Rough figures, taken from calculations and perturbed at random.

When B in place of Ge or Si at the interface of Si0.5Ge0.5 on Ge(001) (1.55×10¹⁴ per cm²) (remark: the alloy is an ordered stand-in) is treated with approximate r2SCAN meta-GGA, the segregation energy from bulk Si0.5Ge0.5 is about -0.19 eV.
With exchange and correlation described by approximate r2SCAN meta-GGA, the segregation energy from bulk In0.5Al0.5P for scandium incorporated on aluminum, gallium or indium sites at the interface between In0.5Al0.5P and the In0.5Ga0.5P(001) substrate (impurity sheet density 1.55×10¹⁴ cm⁻²) is -0.1 eV.
Question: For In2Se3-oct on GeH (remark: unreliable, as it has next to no gap), what is the conduction band offset (In2Se3-oct relative to GeH) in approximate r²SCAN+rVV10 with HSE06 band edges? Answer: about -1.64 eV.
Going by approximate r2SCAN meta-GGA, the metastable (0/-) level relative to the valence band maximum for the (V_O + V_Zr) complex in monoclinic ordered Hf0.5Zr0.5O2 (Pc, No. 7, ordered alloy) (remark: the host may rearrange around v_O–v_Zr(0)) should be about 0.65 eV.
We consider diffusion of interstitial Cu in diamond-cubic carbon (Fd-3m, No. 227, net charge 0, unpaired electrons: 1), for which the approximate HSE06 hybrid DFT migration barrier in all three dimensions is 0.15 eV.
The approximate r2SCAN meta-GGA functional places the migration barrier in all three dimensions for F migration by the vacancy mechanism in HfSiO4 (I41/amd, zircon-type, on O's site, paired with a vacancy of O, charge +3) (remark: The guest and the vacancy have formal charges of one sign, so they may repel, and be kept together only by the definition; The r2SCAN search in 324 sites also met a path whose top is at only about 1.7 eV) at about 2.44 eV.
When diffusion of interstitial Cu in bulk 2H-tungsten diselenide (P6_3/mmc, No. 194, singly positive) is treated with approximate HSE06 hybrid DFT, the (0 0 1) in-plane migration barrier is 0.2 eV.
The approximate r2SCAN meta-GGA functional places the relative energy (Si site in bulk-like Si0.75Ge0.25 vs. main interface site) for Al_Ge or Al_Si at the interface between Si and the Si0.75Ge0.25(001) substrate (impurity sheet density 1.66×10¹⁴ cm⁻²) (remark: the alloy is an ordered stand-in) at about 0.0 eV.
We report the approximate r2SCAN meta-GGA ΔE for impurity transfer (bulk Si → bulk Si0.5Ge0.5) for Te incorporated on Ge or Si sites at the boundary between the Si0.5Ge0.5 layer and the underlying Si(110) (impurity sheet density 1.19×10¹⁴ cm⁻²) (remark: the alloy is an ordered stand-in) as about -0.02 eV.
Estimated conduction band offset (MgO2H2 relative to KPrS2) for trigonal MgO2H2(0001) on a rhombohedral KPrS2(0001) substrate (remark: 4f levels left out) (approximate r²SCAN+rVV10 with HSE06 band edges): about 1.15 eV.
Approximate r²SCAN with HSE06 band edges | Au3In/InAlP2(001) (remark: this method failed its lab check) | barrier height ΦBp | about 1.2 eV
In this work, the (+/0) level relative to the valence band maximum for the (Al_C + S_C) complex in cubic diamond (carbon) at the approximate HSE06 hybrid DFT level is 3.54 eV.
Q: What is the approximate r²SCAN (VASP, relaxed) change in electron Schottky barrier height for substitutional P on Si site 2 (2 Ge and 2 Si neighbors) in layer 3 of the a-Ti0.50(Si,Ge)0.50/Si0.5Ge0.5 interface (sample 9)? A: about -0.51 eV.
